ML estimates for possibly hypothetical materials (not calculations):

With ML-r²SCAN, we obtain for KDy(CO3)2 (C2/c) a static dielectric constant of 8.
With ML-r²SCAN, we obtain for Sr2ZnGa2Ag2GeS9 (P-1) a static dielectric constant of 11.